- Ga5 Mg1 Ru1 (P4/mmm): ML-r²SCAN electron spin polarisation at ε_F -1 %